Approximate values from a learned model for materials that may not exist (not simulated directly).

Aea2 Si2CN4(100) on P21/c La2SiO5(100) by ML-r2SCAN+rVV10 with HSE06 band edges -> valence offset (film less substrate) 0.7 eV
monoclinic ZnV2O6(001)/cubic CsF(100) by ML-r2SCAN+rVV10 with HSE06 band edges -> valence offset (film less substrate) 1.0 eV
cubic RuS2(100)/tetragonal BaCu2O2(100) by ML-r2SCAN+rVV10 with HSE06 band edges -> valence offset (film less substrate) -0.6 eV
cubic LiBr(100)/tetragonal SnO2(110) by ML-r2SCAN+rVV10 with HSE06 band edges -> valence offset (film less substrate) 1.3 eV